Estimates for ideal, clean interfaces

According to ML-r²SCAN+rVV10, Pnnm OsP2(101) on P4/nmm LaCuOSe(102) has a work per unit area to separate the interface into two free surfaces of 1.21 J/m^2. According to ML-r²SCAN+rVV10, TaP(103) (I41md) on a RuAl2(001) (Fddd) substrate (remark: this method failed a lab check: work of separation) has a work per unit area to separate the interface into two free surfaces of 2.8 J/m^2. At the ML-r²SCAN+rVV10 level, Ti4O5(101) (I4/m) on an Ag3PS4(010) (Pmn21) substrate (remark: this method failed a lab check: work of separation) shows a work per unit area to separate the interface into two free surfaces of 2.93 J/m^2. According to ML-r²SCAN+rVV10, P4/mmm CoPt(100) on Pnma ZrGe(001) has a work per unit area to separate the interface into two free surfaces of 3.51 J/m^2. At the ML-r²SCAN+rVV10 level, Be(0001) on an orthorhombic perovskite-structured NaTaO3(010) substrate (remark: this method failed a lab check: a work of adhesion's change between two substrates) shows a reversible work per unit area to separate the interface into two free surfaces of 0.42 J/m^2. According to ML-r²SCAN+rVV10, Ti2InN(0001) (P63/mmc) on a Co2FeAl(111) (Fm-3m) substrate has a work per unit area to separate the interface into two free surfaces of 4.99 J/m^2. According to ML-r²SCAN+rVV10, TiB(101) (Pnma) on a SiO2(101) (I-42d) substrate (remark: this method failed a lab check: work of separation) has a work per unit area to separate the interface into two free surfaces of 3.04 J/m^2. At the ML-r²SCAN+rVV10 level, NdSb(100) (Fm-3m) on a BP(100) (F-43m) substrate (remark: this method failed a lab check: work of separation) shows a work per unit area to separate the interface into two free surfaces of 2.06 J/m^2. According to ML-r²SCAN+rVV10, Ta2Se(001) (P4/nmm) on a V3B4(001) (Immm) substrate has a work per unit area to separate the interface into two free surfaces of 1.78 J/m^2. According to ML-r²SCAN+rVV10, Ti4O5(101) (I4/m) on a TaS2(0001) (P63/mmc) substrate has a work per unit area to separate the interface into two free surfaces of 2.58 J/m^2. At the ML-r²SCAN+rVV10 level, Cmcm TiSi2(010) on P-3m1 ZrTe2(0001) shows a work per unit area to separate the interface into two free surfaces of 1.34 J/m^2. According to ML-r²SCAN+rVV10, P4/mmm MnIr(110) on F-43m ZnS(110) (remark: this method failed a lab check: work of separation) has a work per unit area to separate the interface into two free surfaces of 1.83 J/m^2. At the ML-r²SCAN+rVV10 level, RuO2(100) (P42/mnm) on a GeO2(10-11) (P3121) substrate (remark: this method failed a lab check: work of separation) shows a work per unit area to separate the interface into two free surfaces of 1.62 J/m^2. According to ML-r²SCAN+rVV10, NiAl(110) on a MnP-structured PtSi(011) substrate (remark: this method has passed no lab check, and failed one on pairs that react) has a reversible work per unit area to separate the interface into two free surfaces of 2.44 J/m^2. At the ML-r²SCAN+rVV10 level, Ni(001) on a Ta-ended 211 MAX-structured Ta2AlC(0001) substrate (remark: this method has passed no lab check, and failed one on pairs that react) shows a reversible work per unit area to separate the interface into two free surfaces of 5.42 J/m^2. At the ML-r²SCAN+rVV10 level, TiSi2(001) (Cmcm) on an Al2TiO5(011) (Cmcm) substrate (remark: this method failed a lab check: work of separation) shows a work per unit area to separate the interface into two free surfaces of 0.84 J/m^2. According to ML-r²SCAN+rVV10, TiRe(110) (Pm-3m) on a SnNb2O6(100) (C2/c) substrate (remark: this method failed a lab check: work of separation) has a work per unit area to separate the interface into two free surfaces of 1.47 J/m^2. According to ML-r²SCAN+rVV10, ZrB2(10-11) (P6/mmm) on a SmRh(100) (Pm-3m) substrate has a work per unit area to separate the interface into two free surfaces of 4.22 J/m^2. According to ML-r²SCAN+rVV10, NbTe4(100) (P4/mcc) on an InOF(011) (Fddd) substrate (remark: this method failed a lab check: work of separation) has a work per unit area to separate the interface into two free surfaces of 0.44 J/m^2. At the ML-r²SCAN+rVV10 level, AuSn4(010) (Ccce) on an Yb(111) (Fm-3m) substrate shows a work per unit area to separate the interface into two free surfaces of 1.99 J/m^2. At the ML-r²SCAN+rVV10 level, Tm2O2S(0001) (P-3m1) on a CaWO4(112) (I41/a) substrate shows a work per unit area to separate the interface into two free surfaces of 1.1 J/m^2. According to ML-r²SCAN+rVV10, Pt(110) (Fm-3m) on a TiN(100) (Fm-3m) substrate has a work per unit area to separate the interface into two free surfaces of 2.81 J/m^2. According to ML-r²SCAN+rVV10, HoTe(100) (Fm-3m) on an Ag2BaGeS4(001) (I-42m) substrate (remark: this method failed a lab check: work of separation) has a work per unit area to separate the interface into two free surfaces of 0.77 J/m^2. According to ML-r²SCAN+rVV10, OsSb2(010) (Pnnm) on a HfSiO4(110) (I41/amd) substrate has a work per unit area to separate the interface into two free surfaces of 0.3 J/m^2. At the ML-r²SCAN+rVV10 level, RuAl(110) on TiSi(210) (FeB structure) (remark: this method has passed no lab check, and failed one on pairs that react) shows a reversible work per unit area to separate the interface into two free surfaces of 4.04 J/m^2. According to ML-r²SCAN+rVV10, P-421c Pd4Se(110) on I41/amd ThCl4(100) (remark: this method failed a lab check: work of separation) has a work per unit area to separate the interface into two free surfaces of 0.76 J/m^2. At the ML-r²SCAN+rVV10 level, Cu(100) (Fm-3m) on an InGaSb2(112) (P-4m2) [zincblende (110)] substrate (remark: this method failed a lab check: work of separation) shows a work per unit area to separate the interface into two free surfaces of 1.68 J/m^2. At the ML-r²SCAN+rVV10 level, NiMnSb(110) (F-43m) on an YCuS2(100) (Pnma) substrate (remark: this method failed a lab check: work of separation) shows a work per unit area to separate the interface into two free surfaces of 0.81 J/m^2. According to ML-r²SCAN+rVV10, LiC(011) (Immm) on a BaSiO3(001) (P212121) substrate has a work per unit area to separate the interface into two free surfaces of 0.67 J/m^2. At the ML-r²SCAN+rVV10 level, NbIr(101) (P4/mmm) on a CuAl2(110) (I4/mcm) substrate shows a work per unit area to separate the interface into two free surfaces of 3.95 J/m^2. At the ML-r²SCAN+rVV10 level, SrMoO4(001) (I41/a) on an InPO4(011) (Cmcm) substrate shows a work per unit area to separate the interface into two free surfaces of 1.17 J/m^2. According to ML-r²SCAN+rVV10, Mn2Au(001) (I4/mmm) on a Rb3AuO(110) (Pm-3m) substrate (remark: this method failed a lab check: work of separation) has a work per unit area to separate the interface into two free surfaces of 1.04 J/m^2.